Estimates for ideal, clean interfaces

compound; theory; remark; ideal work of separation [J/m2]
tetragonal In(101) grown on cubic Ti3AlN(110); surrogate r2SCAN+rVV10; -; 2.84
cubic Ti3AlC(100) grown on monoclinic Ga2O3(100); surrogate r2SCAN+rVV10; this method failed a lab check: work of separation; 2.59
tetragonal AgLaOS(001) grown on cubic ScPdSb(100); surrogate r2SCAN+rVV10; -; 1.63
rhombohedral PdCoO2(01-12) grown on tetragonal IrO2(100); surrogate r2SCAN+rVV10; -; 2.08
hexagonal LaSeF(10-12) grown on cubic ZrO2(111); surrogate r2SCAN+rVV10; -; 1
cubic Mo(100) grown on cubic CsH(100); surrogate r2SCAN+rVV10; this method failed a lab check: work of separation; 1.15
cubic V3Si(100) grown on tetragonal SrWO4(001); surrogate r2SCAN+rVV10; this method failed a lab check: work of separation; 1.49
Fd-3m YRh2(110) on Pmmn Cu3Al(100); surrogate r2SCAN+rVV10; -; 3.2